AlTeF [#160] by ML-r²SCAN → r2SCAN gap without SOC 2.53 eV
Sr3Mg5Mn2As5F5 [P4/nmm] by ML-r²SCAN → r2SCAN gap without SOC 0.90 eV
C10H16BrHfO4 [#11] by ML-r²SCAN → r2SCAN gap without SOC 3.59 eV
RbLaY3P2Se13 [#2] by ML-r²SCAN → r2SCAN gap without SOC 1.46 eV
B7H14Cl2O3 [#31] by ML-r²SCAN → r2SCAN gap without SOC 6.03 eV
C22H20N6O10Zn [#2] by ML-r²SCAN → r2SCAN gap without SOC 2.32 eV
Be2Ag3P5 [#126] by ML-r²SCAN → r2SCAN gap without SOC 0.32 eV
Sn2Mg7F18 [#2] by ML-r²SCAN → r2SCAN gap without SOC 4.72 eV
CaNi2O3 [#71] by ML-r²SCAN → r2SCAN gap without SOC 2.23 eV
K4CuAgBi2 [#12] by ML-r²SCAN → r2SCAN gap without SOC 1.27 eV
La3Sc2RhO9 [P-3m1] by ML-r²SCAN → r2SCAN gap without SOC 2.51 eV
Na2Ba3CeO6 [#12] by ML-r²SCAN → r2SCAN gap without SOC 2.57 eV
Fr3Ta3In2SnO11 [#2] by ML-r²SCAN → r2SCAN gap without SOC 2.54 eV
K6Sn4Sb2As4P [R-3] by ML-r²SCAN → r2SCAN gap without SOC 0.69 eV
Ba8Mg4SbAs4P3 [#4] by ML-r²SCAN → r2SCAN gap without SOC 1.19 eV
C10H8Ga2O2 [C2/c] by ML-r²SCAN → r2SCAN gap without SOC 3.49 eV